| Formula | Functional | Remark | Work of separation W$_{sep}$ [J m⁻²] |
|---|---|---|---|
| I4/mmm Ca4P2O(110) on Pna21 MgSiN2(010) | ML-r²SCAN+rVV10 | this method failed a lab check | 1.17 |
| RuO$_{2}$(100) deposited on CaI$_{2}$(0001) | ML-r²SCAN+rVV10 | this method failed a lab check | 0.24 |
| P-4m2 InGaAs2(100) [zincblende (110)] on I-42d CuGaS2(101) | ML-r²SCAN+rVV10 | this method failed a lab check | 0.74 |
| Y$_{2}$Si$_{2}$O$_{7}$(110) deposited on RuSb$_{2}$(110) | ML-r²SCAN+rVV10 | this method failed a lab check | 0.48 |
| R-3 CaPtF6(01-12) on Cmcm SrSn(001), fit 3 | ML-r²SCAN+rVV10 | this method failed a lab check | 2.19 |
| CaO(100) deposited on hexagonal Co(10$\bar{1}$0) | ML-r²SCAN+rVV10 | this method failed a lab check | 1.29 |
| Mo(111) deposited on HoAuSn(110) | ML-r²SCAN+rVV10 | this method failed a lab check | 3.07 |
| Re(10$\bar{1}$0) deposited on SnF$_{4}$(001) | ML-r²SCAN+rVV10 | this method failed a lab check | 0.99 |
| KNdS$_{2}$(10$\bar{1}$4) deposited on SrSe(100) | ML-r²SCAN+rVV10 | this method failed a lab check | 0.65 |
| AlB2-type YSi$_{2}$(10$\bar{1}$1) deposited on BaO$_{2}$(001) | ML-r²SCAN+rVV10 | this method failed a lab check | 2.99 |
| Rh(100) deposited on TeO$_{2}$(100) | ML-r²SCAN+rVV10 | this method failed a lab check | 1.45 |
| PbZrO$_{3}$(001) deposited on NbB(010) | ML-r²SCAN+rVV10 | this method failed a lab check | 2.99 |